the monoclinic ZnV2O6(001)/cubic Cu3TaS4(110) interface was studied in ML-r2SCAN+rVV10 (remark: this method failed a lab check), where its interfacial work of separation equals 0.65 J/m².
Within ML-r2SCAN+rVV10, the tetragonal MgF2(100)/cubic Nb3Au(110) interface (remark: this method failed a lab check) is found to have an interfacial work of separation of 1.14 J/m².